Within ML-hybrid DFT (HSE06), a F-on-S substitution in ZrS<sub>2</sub> in C2/m (remark: further charges may be stable) is found to have a (0/+1) defect level above the top of the valence band of 1.7 eV.
Within ML-r²SCAN with HSE06 band edges, interstitial O in Ga<sub>2</sub>TiO<sub>5</sub> in Pnnm (remark: further charges may be stable) is found to have a (0/+1) defect level above the top of the valence band of 1.5 eV.